Surrogate-model predictions for known or invented materials:

crystal, space group, system, functional, remark, result
GaTi2Cr2Se8, Imm2, -, ML-r2SCAN shifted to the HSE06 gap, -, onset of direct absorption at 10 per μm 1.45 eV
CsCuFeF6, P1, -, ML-r2SCAN+U shifted to the HSE06 gap, -, birefringence at 589 nm 0.047
TiSi (210)/NiAl (110), -, -, ML-r2SCAN+rVV10, -, shortest distance across 2.24 Å
In (101)/TiAl-terminated antiperovskite-structured Ti3AlC (111) interface, -, -, ML-r2SCAN+rVV10, -, spacing 2.36 Å
La8AsP3Te4, R-3m, -, ML-r2SCAN+rVV10, -, states at Fermi level 0.410 per eV per atom
AlSiO3, P-31m, -, ML-GGA-PBEsol, -, density 3.23 g/cm³
LaNi2In5, Immm, -, ML-r²SCAN, -, interband ε2 (1.25 eV) 31.4
K3(HF)2(HTeO4)(TeO4), P-1, -, ML-r²SCAN, -, elastic constant (C12) 16 GPa
CuAlRh4Se8, F-43m, at 300 kelvin, ML-r²SCAN, -, median lifetime (heat carriers) 46 ps
Tb2AgSnSb3Pd3, P-1, -, ML-r²SCAN, -, cohesive energy 4.22 eV/atom
BaCoO2Br, Cmcm, -, ML-r2SCAN+U, -, distance to the next conduction band of its spin 0.10 eV
barium diboride, P-3m1, -, ML-r²SCAN, -, unscreened plasma energy of free electrons 3.74 eV
YAu3S3, R-3, at 300 kelvin, ML-r2SCAN+rVV10, -, frequency below which heat is carried (50%) 26.0 cm-1
Ca3Pd2Cu7, Cmmm, -, ML-r²SCAN, -, resistivity times mean free path 15.5 ×10⁻¹⁶ Ω m²
BSbSe3, P-1, -, ML-r2SCAN+rVV10 shifted to the HSE06 gap, -, birefringence at long wavelengths 0.56
wurtzite-kesterite CZSiS, -, "substitutional C on the Si site, optimal growth conditions for forming the defect", ML-r2SCAN with HSE06 band edges, further charges may be stable, formation energy with Fermi level at valence band top (charge +1) 1.99 eV